Estimated by a model fitted to DFT

Q: What does surrogate r2SCAN+rVV10 give for Im-3m Fe(111) on R-3m Ge4As2Te7(0001) (remark: this method failed a lab check: work of separation)?
A: The ideal work of separation (W_sep) is 2.2 J m-2.

Q: What does surrogate r2SCAN+rVV10 give for Fm-3m Li2O(111) on F-43m GaN(110)?
A: The ideal work of separation (W_sep) is 0.9 J m-2.

Q: What does surrogate r2SCAN+rVV10 give for BaS3(001)/KHoS2(0001)?
A: The ideal work of separation (W_sep) is 0.3 J m-2.

Q: What does surrogate r2SCAN+rVV10 give for Cu2SnTe3(010)/HfS3(001) (remark: this method failed a lab check: work of separation)?
A: The ideal work of separation (W_sep) is 0.2 J m-2.

Task: estimate the surrogate r2SCAN+rVV10 result for Ta2Ni(211)/Zr2InN(0001).
Answer: ideal work of separation (W_sep) 4.3 J m-2

Q: What does surrogate r2SCAN+rVV10 give for Ti3InN(111)/Ru5Si3(010)?
A: The ideal work of separation (W_sep) is 4.6 J m-2.

Q: What does surrogate r2SCAN+rVV10 give for Ag(111)/LaNbO4(22-1) (remark: this method failed a lab check: work of separation)?
A: The ideal work of separation (W_sep) is 0.8 J m-2.

Q: What does surrogate r2SCAN+rVV10 give for Bi2Ru2O7(110)/cubic CdS(110) (remark: this method failed a lab check: work of separation)?
A: The ideal work of separation (W_sep) is 1 J m-2.

Q: What does surrogate r2SCAN+rVV10 give for PdCoO2(01-12)/Pd(111)?
A: The ideal work of separation (W_sep) is 2.3 J m-2.

Q: What does surrogate r2SCAN+rVV10 give for SnO2(110) (rutile type) with a NiAl(110) overlayer (remark: this method failed a lab check: a work of adhesion's change between two substrates)?
A: The separation work is 1.8 J m-2.

Q: What does surrogate r2SCAN+rVV10 give for ScGe(111)/CsO(011) (remark: this method failed a lab check: work of separation)?
A: The ideal work of separation (W_sep) is 0.4 J m-2.

Task: estimate the surrogate r2SCAN+rVV10 result for CrSb(10-10)/Cr2AlC(10-10).
Answer: ideal work of separation (W_sep) 1.3 J m-2

Q: What does surrogate r2SCAN+rVV10 give for Si-terminated Mo3Si(110) (A15 type) with a Ce(001) overlayer (remark: this method has passed no lab check, and failed one on pairs that react)?
A: The separation work is 3.2 J m-2.

Task: estimate the surrogate r2SCAN+rVV10 result for Mo2C(010)/Rh(111).
Answer: ideal work of separation (W_sep) 5.1 J m-2

Q: What does surrogate r2SCAN+rVV10 give for KI(110)/BeTe(110)?
A: The ideal work of separation (W_sep) is 0.2 J m-2.

Q: What does surrogate r2SCAN+rVV10 give for P63/mmc Hf(10-10) on Cmc21 WP2(021)?
A: The ideal work of separation (W_sep) is 4.9 J m-2.

Q: What does surrogate r2SCAN+rVV10 give for Al3Sc(111) on MgTiO3(10−14) (ilmenite structure) (remark: this method failed a lab check: a work of adhesion's change between two substrates)?
A: The separation work is 1.2 J m-2.

Q: What does surrogate r2SCAN+rVV10 give for Fd-3m Bi2Ru2O7(111) on Cmcm HfGe2(010)?
A: The ideal work of separation (W_sep) is 3.5 J m-2.

Q: What does surrogate r2SCAN+rVV10 give for P-6m2 TaN(10-10) on Fddd Sc2S3(001) (remark: this method failed a lab check: work of separation)?
A: The ideal work of separation (W_sep) is 0.6 J m-2.

Task: estimate the surrogate r2SCAN+rVV10 result for CaZrO3(001) (orthorhombic perovskite type) with a Pd(001) overlayer (remark: this method failed a lab check: a work of adhesion's change between two substrates).
Answer: separation work 1.4 J m-2

Q: What does surrogate r2SCAN+rVV10 give for Ga(111)/ZnTe(110) (remark: this method failed a lab check: work of separation)?
A: The ideal work of separation (W_sep) is 0.7 J m-2.

Task: estimate the surrogate r2SCAN+rVV10 result for VB(010)/Ti3AlN(110).
Answer: ideal work of separation (W_sep) 5.4 J m-2

Task: estimate the surrogate r2SCAN+rVV10 result for α-W(110)/In2Si2O7(010) (remark: this method failed a lab check: work of separation).
Answer: ideal work of separation (W_sep) 2.3 J m-2

Q: What does surrogate r2SCAN+rVV10 give for NiSi2(110)/AlP(100) (remark: this method failed a lab check: work of separation)?
A: The ideal work of separation (W_sep) is 1.6 J m-2.

Q: What does surrogate r2SCAN+rVV10 give for NaF(110) (rock salt type) with an Ir(111) overlayer (remark: this method failed a lab check: a work of adhesion's change between two substrates)?
A: The separation work is 0.6 J m-2.

Q: What does surrogate r2SCAN+rVV10 give for Immm V3B4(001) on R-3m B6As(10-11) (remark: this method failed a lab check: work of separation)?
A: The ideal work of separation (W_sep) is 3.1 J m-2.

Task: estimate the surrogate r2SCAN+rVV10 result for WSi2(110)/FeCo(110).
Answer: ideal work of separation (W_sep) 4.5 J m-2

Task: estimate the surrogate r2SCAN+rVV10 result for Si(110)/Ca3SiO(001).
Answer: ideal work of separation (W_sep) 2 J m-2

Q: What does surrogate r2SCAN+rVV10 give for RuO2(110)/BaGeF6(11-20) (remark: this method failed a lab check: work of separation)?
A: The ideal work of separation (W_sep) is 0.9 J m-2.

Task: estimate the surrogate r2SCAN+rVV10 result for Pnnm NiSb2(010) on Fm-3m LaMg3(100).
Answer: ideal work of separation (W_sep) 2.2 J m-2

Task: estimate the surrogate r2SCAN+rVV10 result for tetragonal MoO2(001)/HfTe2(0001).
Answer: ideal work of separation (W_sep) 0.8 J m-2

Task: estimate the surrogate r2SCAN+rVV10 result for Fm-3m RbF(100) on C2/m Al2O3(100).
Answer: ideal work of separation (W_sep) 0.7 J m-2